Na2Fe5BrCl14 (P-1); ML-r²SCAN+U+rVV10 shifted to the HSE06 gap; birefringence at 589 nm 0.203
Ga2ZnMg30BaO35 (#63); ML-r2SCAN; electron Frohlich coupling 2.13